Machine-learning estimates, not calculations

- GaP (gallium monophosphide), Na–Mn defect pair (Na_Ga–Mn_i): ML-estimated HSE binding energy (positive if they attract) (Fermi level at mid-gap) 1.44 eV
- ordered Hf0.5Zr0.5O2 in Pc, F–Re defect pair (FO–ReZr), compositionally ordered alloy: ML-predicted HSE (remark: shallow levels aren't counted) transition level above valence band (-2/-3) 5.32 eV
- Si (elemental silicon), As–Mn defect pair (As_Si–Mn_i): ML-predicted HSE (remark: shallow levels aren't counted) transition level above valence band (+1/0) 0.86 eV
- rutile SnO2 in P42/mnm, N on O's site next to interstitial F: estimated HSE binding energy (positive if they attract) (between neutral defects) 0.53 eV
- Ge (germanium), Bi–Co defect pair (Bi_Ge–Co_i): ML-HSE binding energy (positive if they attract) (Bi_Ge(+1) + Co_i(+1) + 2 e⁻ → Bi_Ge–Co_i(0)) -0.09 eV
- alpha-aluminum(III) oxide, P–Zr defect pair (PAl–ZrAl): ML-HSE (remark: shallow levels aren't counted) transition level above valence band (+1/-1) 5.58 eV
- GaAs (gallium monoarsenide), Be–In defect pair (BeGa–InGa): ML-estimated HSE binding energy (positive if they attract) (Fermi level at the conduction band's bottom) 0.02 eV
- Ga2O3 (gallium sesquioxide) in C2/m, Y diffusing interstitially, β-phase, 3+ charge state: ML-estimated HSE migration barrier 1.05 eV
- monoclinic HfO2 in P21/c, In on Hf's site next to Y on Hf's site: ML-predicted HSE (remark: shallow levels aren't counted) transition level above valence band (0/-2) 1.13 eV
- antiferrodistortive strontium titanium trioxide, C–Mg defect pair (CSr–MgTi): surrogate HSE binding energy (positive if they attract) (C_Sr(+2) + Mg_Ti(0) → C_Sr–Mg_Ti(+2)) 0.9 eV
- GeO2 (germanium(IV) oxide) in P3121, N diffusing interstitially, α-quartz, 1+ charge state: ML-r²SCAN migration barrier 1.34 eV
- Si2N2O (disilicon dinitride oxide) in Cmc21, vacancy–K defect pair (V_N–K_i): ML-predicted HSE (remark: shallow levels aren't counted) transition level above valence band (+2/+1) 1.89 eV